Machine-learning estimates for real and hypothetical materials

* TaNb12Ga2Co2 (space group Pmmm, no. 47): ML-r2SCAN net magnetic moment 0.000 μB/atom